Estimated by a model fitted to DFT

Compound, Functional, Remark, Work of separation W_sep [J m-2]
P6/mmm SrAg5(11-21)/Pnma SrCaSn(100) interface, surrogate r²SCAN+rVV10, this method failed a lab check: work of separation, 1.24
Nb(110) on top of SnO(001) (litharge structure), surrogate r²SCAN+rVV10, this method failed a lab check: a work of adhesion's change between two substrates, 1.45
Fd-3m LiGa(111)/R-3m RbHoO2(10-14) interface, surrogate r²SCAN+rVV10, this method failed a lab check: work of separation, 0.9
Fm-3m Na2Se(111)/Fd-3m ZnGa2O4(100) interface, surrogate r²SCAN+rVV10, -, 0.93
P2_13 PtAl(111)/P6_3/mmc GaS(0001) interface, surrogate r²SCAN+rVV10, this method failed a lab check: work of separation, 0.93
P6_3/mmc Tb(10-10)/I4/mcm Ta2B(001) interface, surrogate r²SCAN+rVV10, -, 3.71
P6/mmm TaB2(0001)/P6_3/mmc TaS2(0001) interface, surrogate r²SCAN+rVV10, -, 2.81
Cmc21 Al4CO4(110) on P-31m Li2ZrF6(10-10), surrogate r²SCAN+rVV10, -, 0.99
Pm-3m RuAl(110)/Fd-3m ZnRh2O4(110) interface, surrogate r²SCAN+rVV10, this method failed a lab check: work of separation, 3.21
P6_3/mmc Al5C3N(0001)/R-3m Sr3V2O8(0001) interface, surrogate r²SCAN+rVV10, -, 1.01
Sc(0001) on top of PtCoO2(01−12) (delafossite structure), surrogate r²SCAN+rVV10, "this method has passed no lab check, and failed one on pairs that react", 4.34
P6_3/mmc Hf(10-10)/R-3c InBO3(10-14) interface, surrogate r²SCAN+rVV10, this method failed a lab check: work of separation, 2.55
P4/mcc TaTe4(100)/Fdd2 TiP2S6(110) interface, surrogate r²SCAN+rVV10, this method failed a lab check: work of separation, 0.29
P6_3/mmc Tl(10-10)/R32 Ni3S2(10-11) interface, surrogate r²SCAN+rVV10, -, 1.04
Im-3m Nb(110)/Pm-3m MgPd(110) interface, surrogate r²SCAN+rVV10, -, 2.94
I41/amd Mo2N(100) on P63/mmc Li3P(10-10), surrogate r²SCAN+rVV10, this method failed a lab check: work of separation, 1.22
Pm-3m RuAl(111) on Cmcm TaB(010), surrogate r²SCAN+rVV10, -, 5.71
P2_13 PdGa(110)/I4/mmm TiAl3(001) interface, surrogate r²SCAN+rVV10, -, 3.27
Fm-3m Cu(100)/Fm-3m NaBr(100) interface, surrogate r²SCAN+rVV10, this method failed a lab check: work of separation, 0.45
Cmcm BaPd(111) on Ama2 Sr2GeSe4(100), surrogate r²SCAN+rVV10, this method failed a lab check: work of separation, 1.13
P6/mmm YB2(11-20)/P6_3/mmc Be(10-11) interface, surrogate r²SCAN+rVV10, -, 2.5
Fm-3m Pt(111)/P-31m InSiTe3(0001) interface, surrogate r²SCAN+rVV10, this method failed a lab check: work of separation, 1.33
Cmcm YSi(010) on P63/mmc AlTi4N3(0001), surrogate r²SCAN+rVV10, -, 2.61
Fm-3m Al(100)/P2_1/m NbSe3(001) interface, surrogate r²SCAN+rVV10, -, 0.91